Estimates, from a fitted model

Columns: ML-estimated bandgap [eV]; ML-estimated ΔH_f [eV/at.]; ML-estimated atomic volume Ω [Å³ per atom]; ML-estimated Debye temperature [kelvin]; ML-estimated thermal conductivity [W m⁻¹ K⁻¹]
MgAl1.95Ga0.05S4: 4.17, -1.5, 19.13, 440, 2.43
C10H18Br2N4S2Pb: 2.76, -0.08, 11.91, 220, 1.42
Pd2NSCl2F: 1.73, -0.42, 19.68, 179, 2.10
Cs2H9Re: 5.07, -0.24, 15.62, 161, 1.44
Dy0.08O4VY0.92: 3.73, -3.2, 13.35, 466, 8.5
RbGaSi3Se8: 2.74, -0.78, 27.4, 193, 0.73
MnS0.61Se0.39: 2.76, -0.9, 21.2, 251, 2.59
Sn0.7Co0.3O2: 2.03, -1.7, 11.20, 506, 13.8
IrO0.2S1.8: 0.85, -0.49, 16.18, 330, 9.4
K0.8Cs1.2TeI6: 1.47, -0.8, 44.0, 104, 0.422
Sr2GaClO3: 4.26, -2.9, 15.90, 389, 2.80
P0.92N0.08O3: 4.33, -1.8, 14.58, 370, 4.38
Ca1.6Sb1.4Se4: 1.20, -1.1, 27.3, 208, 0.93
TeB2.95Cr0.05: 1.60, -0.07, 14.07, 465, 18.9
Rh0.4Au0.6N: 0.73, 0.31, 12.19, 296, 24.9
ordered MgS0.5Se0.5: 4.67, -1.6, 19.43, 416, 4.51
K2Zn3Ge1.5Si0.5Se8: 2.37, -0.8, 26.8, 200, 0.89
Ca2Pt0.15Ir0.85O4: 0.67, -2.3, 12.37, 365, 3.14
Na2SbAsO6: 4.18, -1.8, 12.70, 415, 4.10
Cu2.01Zn1.03Sn0.294Fe0.686Se4: 1.02, -0.45, 21.7, 243, 2.64
Cmce Sb0.01As0.99: 0.37, 0.01, 22.7, 219, 4.86
AlI0.93Br2.07: 4.72, -1.2, 36.6, 102, 1.09
Rb3Cr1.85Bi0.15Cl9: 2.37, -1.8, 26.9, 190, 0.65
Pnma In2GeSe4: 1.34, -0.51, 26.0, 195, 0.75
SrRbBr3: 6.26, -2.3, 37.5, 147, 0.82
Fm-3m Rb2AgBi0.6Sb0.4Br6: 2.08, -1.2, 35.1, 140, 0.347
SnO0.08S0.92: 1.15, -0.56, 24.3, 221, 1.11
Ba4.98Sr0.02As3: 0.70, -1.2, 36.8, 171, 0.72